A machine-learned model estimated all of the following values to approximate the stated functional; they are not calculations or measurements. Some random noise has been added.

For a system consisting of a H-for-Si substitution next to a Ru-for-Ge substitution (H_Si–Ru_Ge) in zinc-blende SiGe (long-range-ordered alloy), the estimated HSE06 hybrid DFT binding energy of the complex (energy cost of separating the pair) for neutral pair from neutral constituents is about 2.0 eV.
For a system consisting of interstitial Hf next to interstitial Na in diamond-cubic Ge (Fd-3m), the estimated HSE06 hybrid DFT pairing energy (energy cost of separating the pair) for neutral pair from neutral constituents is 0.9 eV.
For the complex formed by an Al interstitial and a Na interstitial in zinc blende SiGe (ordered alloy phase), the estimated HSE06 hybrid DFT binding energy of the complex for neutral defects (positive = bound) is about 0.9 eV.
The estimated HSE06 hybrid DFT data give the Eb (neutral pair from neutral constituents, positive if bound) for a tantalum dopant on a germanium site adjacent to an interstitial tungsten atom in zinc blende Si0.5Ge0.5 (F-43m, ordered alloy structure) as 1.5 eV.
Entry for the Al$_{\mathrm{Ge}}$–Fe$_{\mathrm{Si}}$ pair in zinc-blende Si$_{0.5}$Ge$_{0.5}$ (F$\bar{4}$3m, chemically ordered alloy): estimated HSE06 hybrid DFT binding energy (positive if they attract) (between neutral defects) = 0.6 eV.
The predicted E_b (neutral pair from neutral constituents, positive means attraction) for the Zr–In complex (Zr(i)–In(Ge)) in zinc-blende Si0.5Ge0.5 (ordered alloy), using estimated HSE06 hybrid DFT, is 1.7 eV.
The short answer is that the estimated HSE06 hybrid DFT vacancy-dopant cluster binding energy (amount by which the neutral cluster lies below all its isolated neutral parts) for the PGa2V cluster in Si is about 5.0 eV.
As for a single SV defect in Ge with an interstitial O atom attached (remark: all defects neutral), the stepwise interstitial binding energy with estimated HSE06 hybrid DFT comes out at 1.86 eV.
For the N_Si–F_Ge center in zincblende SiGe (ordered alloy), the pairing energy (neutral pair from neutral constituents, > 0 is attractive) expected from estimated HSE06 hybrid DFT is 1.5 eV.
The short answer is that the estimated HSE06 hybrid DFT pair binding energy for neutral defects (isolated defects minus complex) for a pair made of substitutional Al and the F interstitial in diamond-cubic Ge (Fd3̄m) is 1.1 eV.
At the estimated HSE06 hybrid DFT level, the pairing energy (isolated defects minus complex) for neutral pair from neutral constituents for substitutional selenium on the silicon site next to silver in an interstitial position in zincblende Si0.5Ge0.5 (ordered alloy phase) is about 0.76 eV.
The table lists the estimated HSE06 hybrid DFT binding energy of the added interstitial for the Al4V complex in germanium (Ge) with Cu at an interstitial site attached (remark: all defects neutral) as 1.6 eV.
For a system consisting of an Ag-for-Ge substitution next to an Au-for-Si substitution in zinc-blende SiGe (F-43m, ordered arrangement of the alloy atoms), the estimated HSE06 hybrid DFT complex binding energy (positive if bound) for neutral pair from neutral constituents is 1.12 eV.
Method: estimated HSE06 hybrid DFT; property: binding energy of the added interstitial; structure: the Al interstitial attached to the vacancy-centred NV cluster in diamond cubic Si (Fd-3m) (remark: all defects neutral); value: 5.3 eV.
